Machine-learning estimates, not calculations

surrogate HSE predicts that Be on Hf's site next to Zr on Hf's site in monoclinic HfO2 (P21/c) has a binding energy (positive if they attract) (Be_Hf(-2) + Zr_Hf(0) → Be_Hf–Zr_Hf(-2)) of 0.12 eV.